Estimates, from a fitted model

# ML-estimated high-frequency dielectric constant; ML-estimated band gap [eV]; ML-estimated thermal conductivity [W m⁻¹ K⁻¹]; ML-estimated Debye temperature [K]; ML-estimated energy of formation [eV/atom]
Sr4Re2BaO12 (R-3m, no. 166): 4.43 2.52 1.3 341 -2.65
CdCr1.8P0.2O4: 4.38 2.67 5.5 450 -2.16
YZnAgTe3: 8.9 1.12 0.8 180 -0.87
AlTlS2: 6.0 2.74 1.1 200 -1.02
Sr4Bi2As3: 11.7 0.36 1.6 197 -1.03
Rb3TiBr7: 3.25 1.81 0.43 127 -1.75
AlGa2N3: 4.73 4.11 33 695 -1.04
IBr3: 5.4 1.80 0.76 111 -0.16
CaScInO4: 3.96 4.88 4.2 531 -3.07
Ba2Sr(FO)2: 2.98 5.59 1.3 294 -3.49
Al0.64In0.13Ga0.23N0.75P0.25: 5.5 2.87 9 619 -1.01
PtBr4: 5.8 1.27 1.4 126 -0.36
Hf0.94Ti0.06O2: 4.51 4.49 4.6 476 -3.81
Sn3P4: 14.8 0.87 5.1 287 -0.15
Ag3GaP2: 14.9 0.71 1.5 227 -0.11
CaCrI5: 5.1 1.53 0.76 136 -1.05
ordered Rb1.5Li0.5SeO4: 2.45 5.33 1.1 253 -1.64
As0.9Ge0.1: 15.7 0.93 2.5 251 -0.02
YAgSe2: 7.2 1.86 1.0 215 -1.39
Ho2Ge4P6C: 11.5 1.03 2.7 341 -0.49
V4.77Se0.04Te3.96: 15.5 0.04 3.0 256 -0.51
La9SiBi3O20: 4.32 3.55 1.2 324 -3.14
Sb1.84Lu0.16S3: 11.6 1.55 0.9 217 -0.42
TaFeZn2O6: 4.84 2.35 3.5 471 -2.23